Q: What does an ML model of a dielectric-dependent hybrid + SOC give for KNbO3/Ba0.5Pb0.5TiO3 on PbZrO3(001) (remark: this method failed a lab check)?
A: The hole barrier from the first layer into the second is -0.27 eV.

Task: estimate the ML model of a dielectric-dependent hybrid + SOC result for β-(Al0.25Ga0.75)2O3/β-(Al0.75In0.25)2O3 on β-Al0.75In0.25GaO3(−201) (remark: this method failed a lab check).
Answer: hole barrier from the first layer into the second 0.04 eV